Rough figures, taken from calculations and perturbed at random

Q: What does approximate DFT (r2SCAN) give for Ni hopping between interstitial positions in β-gallium(III) oxide [C2/m, no. 12] (q=+2, unpaired electrons: 2)?
A: The migration barrier E$_m$ in the [0 1 0] direction is 0.1 eV.

Q: What does approximate hybrid DFT (HSE06) give for Ti migration by the interstitial mechanism in La2O3 [P-3m1] (hexagonal, charge +2, unpaired electrons: 2) (remark: The lowest form's or the saddle's largest moves, in the smaller cell and then in HSE06, add up to over 0.8 Å, so HSE06's value is less sure)?
A: The migration barrier in the (0 0 1) plane is 1.48 eV.

Q: What does approximate DFT (r2SCAN) give for Ar hopping between interstitial positions in bixbyite yttria [Ia$\bar{3}$, no. 206] (q=0)?
A: The 3D migration barrier is 1.98 eV.

Q: What does approximate DFT (r2SCAN) give for Sb migration by the interstitial mechanism in HfSiO4 [I41/amd] (zircon-type, charge +3)?
A: The migration barrier E$_m$ in the [0 0 1] direction is 2.2 eV.

Q: What does approximate hybrid DFT (HSE06) give for the F–vacancy pair moving on the O sublattice in zircon-type ZrSiO$_4$ [I4$_1$/amd, no. 141] (q=+1) (remark: At the highest saddle the closed shell isn't the lowest electronic state)?
A: The 3D migration barrier is 4.33 eV.

Q: What does approximate hybrid DFT (HSE06) give for Mn hopping between interstitial positions in zinc-blende ZnS [F$\bar{4}$3m, no. 216] (q=+2, unpaired electrons: 5)?
A: The 3D migration barrier is 0.8 eV.

Q: What does approximate DFT (r2SCAN) give for As migration by the interstitial mechanism in In2O3 [Ia-3] (bixbyite, charge +3)?
A: The 3D migration barrier is 1.88 eV.

Q: What does approximate hybrid DFT (HSE06) give for Cl hopping between interstitial positions in germanium (Ge) (q=+1)?
A: The 3D migration barrier is 1.93 eV.